These calculated values have been blurred a little, so none is exact.

Applied to a Pt2Ga3/InAlAs2(001) stack (remark: this method failed its lab check), approximate r²SCAN with HSE06 band edges gives the φBn as 0.7 eV.
For the φBn for YB12(110) [Fm-3m]/InGaSb2(100) [P-4m2] [zincblende (110)] (remark: this method failed a lab check: a barrier's change between two metals on one substrate), the approximate r²SCAN+rVV10 with HSE06 band edges value is about 0.46 eV.
Based on approximate r²SCAN with HSE06 band edges, the φBn for a LaC2/SiGe(110) stack (remark: this method failed its lab check) is estimated at about 0.71 eV.
We consider Cu(111)/4H-type SiC(11−20), for which the approximate r²SCAN+rVV10 with HSE06 band edges φBn is about 1.9 eV.
The approximate r²SCAN+rVV10 with HSE06 band edges data give the φBn for Rh(111)/YPO4(100) as 4.48 eV.
We consider La4Rh3 on c-BN(110) (remark: this method failed its lab check), for which the approximate r²SCAN with HSE06 band edges φBn is 2.35 eV.
For a system consisting of Ca(111)/KBr(001), the approximate r²SCAN+rVV10 with HSE06 band edges φBn is about 1.06 eV.
